Machine-learning estimates, not calculations

We ran ML-r2SCAN+rVV10 on P4/mbm V3B2(110) on Fm-3m Li3Sb(111) (remark: this method failed a lab check: work of separation) and found that its ideal work of separation is 1.85 J/m2.
We ran ML-r2SCAN+rVV10 on a cubic Ca(100)/orthorhombic PbZrO3(001) junction (remark: this method failed a lab check: work of separation) and found that its ideal work of separation is 1.5 J/m2.
When Mg(0001) deposited on NiSi2(110) is calculated with ML-r2SCAN+rVV10 (remark: this method has passed no lab check, and failed one on pairs that react), the ideal work of separation is 1.79 J/m2.
When AgMg(110) deposited on MgB2(10−11) is calculated with ML-r2SCAN+rVV10 (remark: this method has passed no lab check, and failed one on pairs that react), the ideal work of separation is 1.81 J/m2.
We ran ML-r2SCAN+rVV10 on a tetragonal AgAlS2(101)/cubic CdS(110) junction and found that its ideal work of separation is 0.91 J/m2.
We ran ML-r2SCAN+rVV10 on a cubic YbIn(111)/cubic LaZn(111) junction and found that its ideal work of separation is 2.52 J/m2.
When an orthorhombic LaScO3(100)/cubic MgAl2O4(110) junction is calculated with ML-r2SCAN+rVV10, the ideal work of separation is 2.83 J/m2.
We ran ML-r2SCAN+rVV10 on Hf(0001) deposited on Mo-terminated Mo2B(001) (remark: this method has passed no lab check, and failed one on pairs that react) and found that its ideal work of separation is 4.75 J/m2.
We ran ML-r2SCAN+rVV10 on an orthorhombic Y3Ge5(001)/cubic ScAl3(100) junction and found that its ideal work of separation is 2.59 J/m2.
When a hexagonal BeO(11-20)/orthorhombic MgB4(101) junction is calculated with ML-r2SCAN+rVV10, the ideal work of separation is 1.48 J/m2.
We ran ML-r2SCAN+rVV10 on Pm-3m ZrIr3(110) on Fm-3m HoS(100) and found that its ideal work of separation is 3.11 J/m2.
When a tetragonal V5Si3(101)/tetragonal FePt(001) junction is calculated with ML-r2SCAN+rVV10, the ideal work of separation is 4.84 J/m2.